Estimated by a model fitted to DFT

polar orthorhombic HfO2 (Pca21), P on Hf's site next to interstitial O
functional: ML-estimated HSE06
remark: shallow levels aren't counted
transition level above valence band (+2/+1): 0.86 eV